Machine-learning estimates (not simulated directly)

VSb2 on AlAs(110); ML-r2SCAN; specific interface energy γi: 1.03 J/m^2
PtSi on GaSb(001); ML-r2SCAN; specific interface energy γi: 0.48 J/m^2